Machine-learning estimates for materials that may not exist (not simulated directly).

Calculations on LiY6Al3S14 (space group #143) with ML-r2SCAN yield an ion-clamped dielectric constant (r²SCAN) of 6.01.
Calculations on Si0.87Y0.13O1.31N0.41 glass with an ML model of a learned potential yield a mass density (ρ) of 2.84 g/cm^3.
Calculations on an In(101) coating on Si3N4(10−10) (α-silicon nitride type) with ML-r2SCAN+rVV10 (remark: this method failed a lab check) yield a W_sep of 1.50 J m⁻².
With ML-r2SCAN with HSE06 band edges, we obtain for Ca3Au on Si(001), with segregated Ga (remark: this method failed a lab check) a Schottky barrier Φn of 0.29 eV.